# A fitted model's guesses for known or invented materials

Calculations on Mg32V7WO40 (P2/m) with ML-r²SCAN+U yield a ΔEf of -2.8 eV atom⁻¹.
Calculations on the Si1−xGex (x = 0.5)/InxAl1−xAs (x = 0.375) heterojunction, pseudomorphic on GaAs(110) with ML-HSE06 with spin–orbit coupling (remark: this method failed a lab check) yield an Ec(In0.375Al0.625As) - Ec(Si0.5Ge0.5) of 0.2 eV.
Calculations on a dilute Sb solute in Cu (Fm-3m) with ML-DFT (r2SCAN) yield a solution energy E_sol (elemental solute reference) of 0.9 eV.
With ML-DFT (r2SCAN), we obtain for ErTi2Ga4 (I4/mmm) a room-temperature resistivity of 47 μΩ-cm.
With ML-r²SCAN+rVV10, we obtain for trigonal SiTe2(0001) grown on ε-ZnO2H2(001) (remark: this method failed a lab check) a work of separation W_sep of 0.3 J m⁻².
Calculations on the ZnxCd1−xSe (x = 0.4375)/In0.75Ga0.25As0.625P0.375 heterojunction, pseudomorphic on Zn0.375Cd0.625Se(001) with ML-HSE06 with spin–orbit coupling (remark: this method failed a lab check) yield an Ev(Zn0.4375Cd0.5625Se) - Ev(In0.75Ga0.25As0.625P0.375) of -0.7 eV.
With an ML model of a dielectric-dependent hybrid with spin–orbit coupling, we obtain for the β-Al0.5In0.25Ga1.25O3/β-Al1.25In0.25Ga0.5O3 heterojunction, pseudomorphic on β-Al0.75In0.5Ga0.75O3(−201) (remark: this method failed a lab check) an Ec(β-Al1.25In0.25Ga0.5O3) - Ec(β-Al0.5In0.25Ga1.25O3) of 0.4 eV.
Calculations on the (001) facet of B1 Ga2 Pd8 (P4/mmm) with ML-DFT (r2SCAN) yield a work function Φ of 4.7 eV.
With ML-DFT (r2SCAN), we obtain for ordered Ba0.5Sr0.5CaSiS4 (P-3) a predicted energy band gap of 3.4 eV.
Calculations on the a-SiO2/radium oxide/a-HfO2 heterostructure with an interlayer cation sheet density of 3.6×10¹⁴ cm⁻² with ML-DFT (r2SCAN) (remark: a learned potential made the glass; this method failed a lab check; the HfO2 is largely crystalline) yield a Vth change of -1.12 V.
Calculations on Zn0.625Mg0.375S0.875Se0.125/Hg0.0625Mg0.9375S on InP(001) with ML-HSE06 with spin–orbit coupling (remark: this method failed a lab check) yield an Ec(Hg0.0625Mg0.9375S) - Ec(Zn0.625Mg0.375S0.875Se0.125) of 0.0 eV.
With ML-r²SCAN with HSE06's shift, we obtain for Ta-Zn-O glass (cation ratio Ta:Zn = 87:13) (remark: a learned potential made the glass; this method failed a lab check) a predicted optical band gap Eg from the Tauc plot of 4.7 eV.
Calculations on ordered Sr0.8Ca0.2O (P63/mmc) with ML-DFT (r2SCAN) yield a K0 of 96 GPa.
With ML-r²SCAN with HSE06's shift, we obtain for amorphous Hf48Nb38Ta14 oxide (remark: a learned potential made the glass; this method failed a lab check) a predicted optical band gap Eg from the Tauc plot of 4.4 eV.
With ML-DFT (r2SCAN), we obtain for the (110) surface of LiY3Au6 (Pm-3m) a work function Φ of 3.5 eV.
Calculations on amorphous B0.6Si0.4O1.03N0.44 on monolayer WSe2 with ML-r²SCAN with hybrid band edges (remark: a learned potential made the glass; this method failed a lab check) yield a conduction band discontinuity (B0.6Si0.4O1.03N0.44 relative to WSe2) of 2.4 eV.
With ML-hybrid DFT (HSE06), we obtain for As2 In3 P1 (Cmc21) a predicted energy band gap of 0.8 eV.
With ML-r²SCAN+rVV10 with HSE06 band edges, we obtain for full-Heusler Co2FeAl(100) on top of cubic Ge(100) (remark: this method failed a lab check) an n-type SBH of 0.6 eV.
Calculations on Cr1 Mn1 Ni8 Zn1 (Pnma) with ML-r²SCAN+rVV10 yield a modulus of rigidity of 96 GPa.
With ML-r²SCAN+rVV10, we obtain for Fr2 Gd1 I6 Na1 (Fm-3m) a mh* of 1.3 m₀.
With ML-DFT (r2SCAN), we obtain for Al3 O20 P6 Rb1 (C2221) a κL (avg., isotopically pure, 300 K, r2SCAN-BTE) of 1.7 W/(m K).
Calculations on Ni2In3 on AlSb(110) with ML-r²SCAN with HSE06 band edges (remark: this method failed a lab check) yield an n-type SBH of 1.0 eV.
Calculations on NdRhGe3 (I4mm) with ML-DFT (r2SCAN) yield a room-temperature resistivity of 26 μΩ-cm.
With ML-r²SCAN+U, we obtain for RuFeO(PO4) (Pnma) a predicted energy band gap of 0.5 eV.
Calculations on C16H24N6O8 (P-1) with ML-r²SCAN+rVV10 yield a K0 of 18 GPa.
Calculations on face-centered cubic Pt(111) grown on rhombohedral NaHoS2(0001) with ML-r²SCAN+rVV10 (remark: this method failed a lab check) yield a work of separation W_sep of 0.6 J m⁻².
Calculations on crystalline MoHfC2 in contact with a-HfO2 with ML-DFT (r2SCAN) (remark: a learned potential made the glass) yield an unrelaxed work of separation of 1.9 J m⁻².
Calculations on Ca1 Pt1 Rh1 Ta1 (I-4m2) with ML-DFT (r2SCAN) yield a K0 of 144 GPa.
Calculations on Si25.6Sr12Ti2.4O43.8N16.2 glass with ML-hybrid DFT (HSE06) (remark: a learned potential made the glass) yield a predicted bandgap with tail states of 3.6 eV.
With ML-HSE06 with spin–orbit coupling, we obtain for the Hg0.5625Mg0.4375Se0.1875Te0.8125/MgTe heterojunction, pseudomorphic on CdS0.1875Te0.8125(001) (remark: this method failed a lab check) an Ev(Hg0.5625Mg0.4375Se0.1875Te0.8125) - Ev(MgTe) of 0.6 eV.
Calculations on Al42.12Lu2.26Ti0.91O27.36N27.36 glass with ML-DFT (r2SCAN) (remark: a learned potential made the glass) yield an ε(0) of 10.
Calculations on Yb3Ge5 on GaN(10-10) with ML-r²SCAN with HSE06 band edges (remark: this method failed a lab check) yield an n-type SBH of 1.0 eV.